# Output of a DFT surrogate for real and hypothetical materials (not simulated directly)

## TiNi2Ga on ZnO(000-1)
ML-r2SCAN with HSE06 band edges results
remark: this method failed a lab check
electron barrier height: 0.19 eV

## Ba2ZrTe4 (P21/c), interstitial Zr
ML-r2SCAN with HSE06 band edges results
remark: further charges may be stable
(-/0) charge transition level above the VBM: 1.79 eV